Estimated by a model fitted to DFT

Q: What does surrogate r2SCAN+rVV10 give for the NbAs$_2$(001)/CuGaSe$_2$(101) interface (remark: this method failed a lab check: work of separation)?
A: The work of separation W$_{sep}$ is 1.52 J m⁻².

Task: estimate the surrogate r2SCAN+rVV10 result for the Mg$_3$Sb$_2$(0001)/BeO(0001)A interface.
Answer: work of separation W$_{sep}$ 1.48 J m⁻²

Q: What does surrogate r2SCAN+rVV10 give for the Ti$_3$O(10$\bar{1}$0)/Ir$_3$Si(101) interface?
A: The work of separation W$_{sep}$ is 4.88 J m⁻².

Task: estimate the surrogate r2SCAN+rVV10 result for Fm-3m Ag(110) on Pbcm CaNb2O4(100) (remark: this method failed a lab check: work of separation).
Answer: work of separation W$_{sep}$ 1.25 J m⁻²

Q: What does surrogate r2SCAN+rVV10 give for the tetragonal YSi$_2$(101)/Y$_2$BiO$_2$(001) interface?
A: The work of separation W$_{sep}$ is 2.2 J m⁻².

Task: estimate the surrogate r2SCAN+rVV10 result for P6/mmm LaCu2(10-10) on P63/mmc WSe2(0001) (remark: this method failed a lab check: work of separation).
Answer: work of separation W$_{sep}$ 1.02 J m⁻²

Q: What does surrogate r2SCAN+rVV10 give for the LaGa$_2$(10$\bar{1}$2)/Au(111) interface?
A: The work of separation W$_{sep}$ is 2.35 J m⁻².

Q: What does surrogate r2SCAN+rVV10 give for the Pt$_2$Si(100)/Ta$_2$AlC(0001) interface?
A: The work of separation W$_{sep}$ is 4.64 J m⁻².

Q: What does surrogate r2SCAN+rVV10 give for the Nb$_2$C(100)/LaCu$_2$(10$\bar{1}$1) interface?
A: The work of separation W$_{sep}$ is 2.92 J m⁻².

Task: estimate the surrogate r2SCAN+rVV10 result for the TmIn$_3$(110)/K$_2$SiF$_6$(110) interface (remark: this method failed a lab check: work of separation).
Answer: work of separation W$_{sep}$ 0.5 J m⁻²

Q: What does surrogate r2SCAN+rVV10 give for Pm-3m AuZn(100) on P21/c As2S3(010) (remark: this method failed a lab check: work of separation)?
A: The work of separation W$_{sep}$ is 0.74 J m⁻².

Q: What does surrogate r2SCAN+rVV10 give for the Hf(0001)/AgIn$_5$Se$_8$(001) interface (remark: this method failed a lab check: work of separation)?
A: The work of separation W$_{sep}$ is 2.74 J m⁻².

Task: estimate the surrogate r2SCAN+rVV10 result for the TaSb$_2$(001)/monoclinic MoO$_2$(10$\bar{1}$) interface.
Answer: work of separation W$_{sep}$ 2.31 J m⁻²

Q: What does surrogate r2SCAN+rVV10 give for the TiAl(101)/VN(001) interface (remark: this method has passed no lab check, and failed one on pairs that react)?
A: The work of separation W$_{sep}$ is 2.48 J m⁻².

Task: estimate the surrogate r2SCAN+rVV10 result for the TaSi$_2$(10$\bar{1}$1)/Ge(111) interface (remark: this method failed a lab check: work of separation).
Answer: work of separation W$_{sep}$ 2.2 J m⁻²

Q: What does surrogate r2SCAN+rVV10 give for the ScPt(110)/SrSi$_6$N$_8$(100) interface (remark: this method failed a lab check: work of separation)?
A: The work of separation W$_{sep}$ is 2.29 J m⁻².

Task: estimate the surrogate r2SCAN+rVV10 result for Pt(001) on HfO2(111) (baddeleyite structure) (remark: this method failed a lab check: a work of adhesion's change between two substrates).
Answer: work of separation W$_{sep}$ 1.3 J m⁻²

Task: estimate the surrogate r2SCAN+rVV10 result for the Mo$_3$Ge(111)/MgSiAs$_2$(100) interface (remark: this method failed a lab check: work of separation).
Answer: work of separation W$_{sep}$ 3.15 J m⁻²

Task: estimate the surrogate r2SCAN+rVV10 result for the Mg(10$\bar{1}$0)/Cu$_3$Al(021) interface.
Answer: work of separation W$_{sep}$ 2.03 J m⁻²

Task: estimate the surrogate r2SCAN+rVV10 result for Fm-3m Pd(110) on R-3m CuCrO2(1-102) (remark: this method failed a lab check: work of separation).
Answer: work of separation W$_{sep}$ 1.85 J m⁻²

Q: What does surrogate r2SCAN+rVV10 give for the PaIr$_3$(100)/Mo$_2$B(101) interface?
A: The work of separation W$_{sep}$ is 5.29 J m⁻².

Q: What does surrogate r2SCAN+rVV10 give for the CuZn(110)/ZnGa$_2$O$_4$(001) interface (remark: this method failed a lab check: a work of adhesion's change between two substrates)?
A: The work of separation W$_{sep}$ is 1.06 J m⁻².

Task: estimate the surrogate r2SCAN+rVV10 result for the CaCd$_2$As$_2$(10$\bar{1}$1)/AuBr(001) interface.
Answer: work of separation W$_{sep}$ 0.29 J m⁻²

Q: What does surrogate r2SCAN+rVV10 give for the Al(111)/LaInO$_3$(100) interface (remark: this method failed a lab check: a work of adhesion's change between two substrates)?
A: The work of separation W$_{sep}$ is 1.62 J m⁻².

Q: What does surrogate r2SCAN+rVV10 give for the CuZn(110)/GaPO$_4$(01$\bar{1}$2) interface (remark: this method failed a lab check: a work of adhesion's change between two substrates)?
A: The work of separation W$_{sep}$ is 0.81 J m⁻².

Task: estimate the surrogate r2SCAN+rVV10 result for the Ti$_2$AlC(0001)/OsSb$_2$(110) interface (remark: this method failed a lab check: work of separation).
Answer: work of separation W$_{sep}$ 3 J m⁻²

Q: What does surrogate r2SCAN+rVV10 give for the Bi$_2$Te$_3$(0001)/Mg$_4$Nb$_2$O$_9$(0001) interface?
A: The work of separation W$_{sep}$ is 0.38 J m⁻².

Q: What does surrogate r2SCAN+rVV10 give for the Zr$_3$Te(101)/WS$_2$(0001) interface (remark: this method failed a lab check: work of separation)?
A: The work of separation W$_{sep}$ is 1.04 J m⁻².

Task: estimate the surrogate r2SCAN+rVV10 result for P63/mmc C(0001) on Fddd InOF(011) (remark: this method failed a lab check: work of separation).
Answer: work of separation W$_{sep}$ 0.27 J m⁻²

Q: What does surrogate r2SCAN+rVV10 give for the CrB$_4$(001)/Ni$_3$N(0001) interface?
A: The work of separation W$_{sep}$ is 5.2 J m⁻².

Q: What does surrogate r2SCAN+rVV10 give for the VN(100)/NdMg$_2$(111) interface?
A: The work of separation W$_{sep}$ is 2.04 J m⁻².

Task: estimate the surrogate r2SCAN+rVV10 result for the HoMg(100)/LaZn(100) interface.
Answer: work of separation W$_{sep}$ 2.46 J m⁻²